Estimated by a model fitted to DFT

When C migration by the vacancy mechanism in AlAs (F-43m) (zinc-blende, on As's site, paired with a vacancy of As, charge +2) is calculated with surrogate r²SCAN, the migration barrier is 2.35 eV.
We ran surrogate r²SCAN on C migration by the vacancy mechanism in GaAs (F-43m) (zinc-blende, on As's site, paired with a vacancy of As, charge 0) and found that its migration barrier is 2.57 eV.
When Pd migration by the interstitial mechanism in Al2O3 (C2/m) (θ-phase, charge +1) is calculated with surrogate HSE06, the migration barrier is 0.35 eV.
When interstitial S diffusion in gallium antimonide (q=+2) is calculated with ML-predicted r²SCAN, the migration barrier is 1.13 eV.
We ran ML-predicted r²SCAN on Te-vacancy-assisted migration of Te-site Se in zinc telluride (q=0) and found that its migration barrier is 1.98 eV.
When interstitial Pd diffusion in germania (P42/mnm) (rutile, q=+4) is calculated with estimated r²SCAN, the migration barrier is 1.84 eV.
We ran ML-predicted r²SCAN on Si-vacancy-assisted migration of Si-site N in silicon carbide (P63mc) (4H, q=-1) and found that its migration barrier is 6.27 eV.
We ran ML-estimated HSE06 on interstitial Br diffusion in hafnia (Pca21) (polar orthorhombic, q=+3) and found that its migration barrier is 1.88 eV.
When Ti-vacancy-assisted migration of Ti-site P in titanium dioxide (I41/amd) (anatase, q=-3) is calculated with ML-HSE06, the migration barrier is 2.64 eV.
When As-vacancy-assisted migration of As-site I in GaInAs2 (P-4m2) (ordered zinc-blende, q=+3) is calculated with surrogate r²SCAN, the migration barrier is 2.49 eV.
When Mn migration by the vacancy mechanism in Ti (P63/mmc) (hcp, on Ti's site, paired with a vacancy of Ti) is calculated with ML-estimated r²SCAN, the migration barrier is 0.64 eV.
When interstitial C diffusion in aluminum nitride (q=0) is calculated with ML-r²SCAN, the migration barrier is 1.83 eV.
When interstitial Ru diffusion in indium(III) oxide (Ia-3) (bixbyite, q=+1) is calculated with ML-estimated r²SCAN, the migration barrier is 1.29 eV.
When Be migration by the vacancy mechanism in SnO2 (P42/mnm) (rutile, on Sn's site, paired with a vacancy of Sn, charge -6) is calculated with ML-predicted r²SCAN, the migration barrier is 1.76 eV.
We ran ML-predicted r²SCAN on interstitial H diffusion in platinum and found that its migration barrier is 0.63 eV.
When interstitial I diffusion in zinc sulphide (F-43m) (zinc-blende, q=+3) is calculated with ML-r²SCAN, the migration barrier is 1.16 eV.
We ran ML-predicted r²SCAN on interstitial Ge diffusion in gallium phosphide (q=+2) and found that its migration barrier is 1.38 eV.
When interstitial Sn diffusion in lithium tantalate (R3c) (rhombohedral, q=+4) is calculated with ML-r²SCAN, the migration barrier is 3.21 eV.
When C migration by the vacancy mechanism in InP (F-43m) (zinc-blende, on P's site, paired with a vacancy of P, charge 0) is calculated with ML-predicted r²SCAN, the migration barrier is 2.12 eV.
We ran ML-estimated r²SCAN on interstitial Nb diffusion in carbon (Fd-3m) (diamond-cubic, q=0) and found that its migration barrier is 2.77 eV.
We ran ML-estimated r²SCAN on Ga migration by the vacancy mechanism in CoSi2 (Fm-3m) (fluorite-type, on Si's site, paired with a vacancy of Si) and found that its migration barrier is 2.06 eV.
When interstitial Ga diffusion in yttrium fluoride (Pnma) (orthorhombic, q=+1) is calculated with ML-estimated r²SCAN, the migration barrier is 0.88 eV.
We ran estimated r²SCAN on interstitial Nb diffusion in gallium(III) oxide (C2/m) (β-phase, q=+5) and found that its migration barrier is 1.56 eV.
We ran ML-estimated r²SCAN on interstitial Cd diffusion in magnesium oxide (q=0) and found that its migration barrier is 0.82 eV.
We ran ML-r²SCAN on P migration by the interstitial mechanism in Si2N2O (Cmc21) (orthorhombic, charge +3) and found that its migration barrier is 1.37 eV.
When As migration by the interstitial mechanism in CaF2 (Fm-3m) (fluorite-type, charge +1) is calculated with surrogate r²SCAN, the migration barrier is 1.13 eV.
When Zr migration by the interstitial mechanism in Sc2O3 (Ia-3) (bixbyite, charge +4) is calculated with ML-predicted HSE06, the migration barrier is 2.32 eV.
When interstitial Ta diffusion in copper(I) oxide (Pn-3m) (cuprite, q=+2) is calculated with surrogate HSE06, the migration barrier is 0.84 eV.
When interstitial P diffusion in molybdenum disulphide (P63/mmc) (bulk 2H, q=0) is calculated with estimated r²SCAN, the migration barrier is 0.84 eV.
When interstitial Nb diffusion in SiGe (F-43m) (ordered zinc-blende, q=+2) is calculated with ML-estimated HSE06, the migration barrier is 2.09 eV.
We ran ML-predicted r²SCAN on interstitial Zn diffusion in zirconium dioxide (P21/c) (monoclinic, q=0) and found that its migration barrier is 2.1 eV.
We ran ML-estimated r²SCAN on interstitial N diffusion in HZO (Pc) (ordered ferroelectric, q=+1) and found that its migration barrier is 1.25 eV.